Estimates, from a fitted model

# ML-estimated band-gap energy [eV]; ML-estimated thermal conductivity λ [W/mK]; ML-estimated Hill shear modulus [GPa]; ML-estimated enthalpy of formation from the elements [eV/atom]
Sr4MgAl2Cl6O5, 6.46 1.89 34 -3.06
Sr4WN4Cl2, 2.92 1.95 26 -1.57
Sc0.86In1.14O3, 3.97 9.7 72 -2.80
tetragonal Ba2.94Mo0.06InS4Cl (No. 140), 2.94 0.93 22 -2.06
NaBi(AsO3)4, 3.54 2.14 37 -1.48
Cs4BiSb3Se7, 1.01 0.367 9 -0.77
BaGa2Sn0.8Hf0.2Se6, 2.14 0.54 17 -1.07
Sr2K0.05Na0.95ClO6, 4.67 1.46 33 -1.82